Formula; Space group; System; Method; Remark; Ionization potential [eV]
LaAlCo2Te6Au2; I-42m; (102) surface; ML-r2SCAN+rVV10; -; 4.99
Zr3CrN6(1 1 0) surface; Cmc2_1, orthorhombic; -; ML-r2SCAN+rVV10; -; 5.25
ZnMg2S3(0 1 0) surface; Cc, monoclinic; -; ML-r2SCAN+rVV10; -; 6.65
Cs3Rb3Ga8Au2; P-1; (1-11) surface; ML-r2SCAN; -; 2.23
GdNdAs4Cl2O8(2 0 -1) surface; C2, monoclinic; -; ML-r2SCAN; 4f levels left out; 6.47
MgCu2GeO4(1 0 0) surface; C2/c, monoclinic; -; ML-r2SCAN; -; 4.72
NdYO3(0 0 1) surface; P2_1/m, monoclinic; -; ML-r2SCAN; 4f levels left out; 5.54
MgNiTa4O12; Cmmm; (010) surface; ML-r2SCAN; -; 7.24
TiBiMnTeO6; P21; (10-2) surface; ML-r2SCAN; -; 5.17
Ba4GeP4(1 1 0) surface; P4_2/nmc, tetragonal; -; ML-r2SCAN+rVV10; -; 2.85
ZnAgNaCl4(0 1 1) surface; Imma, orthorhombic; -; ML-r2SCAN; -; 6.40
MgHo2GeO6(1 0 -1) surface; P2_1/c, monoclinic; -; ML-r2SCAN; 4f levels left out; 6.40
W2Nd5O12(1 1 -2) surface; C2/m, monoclinic; -; ML-r2SCAN+U; 4f levels left out; 3.62
Mn4SiTe2(1 0 -2) surface; P-1, triclinic; -; ML-r2SCAN+rVV10; -; 4.78
PtPd2Nb6O18(11-20) surface; R-3c, rhombohedral; -; ML-r2SCAN+U+rVV10; -; 6.46
BaSrZnTeO6; P4/nmm; (112) surface; ML-PBEsol; -; 5.90